A fitted model's guesses for real and hypothetical materials (not calculations).

Calculations on a KLaO$_{2}$(10$\bar{1}$4)/cubic CdSe(110) stack with ML-r2SCAN+rVV10 (remark: this method failed a lab check) yield an ideal work of separation (W$_{sep}$) of 0.5 J/m².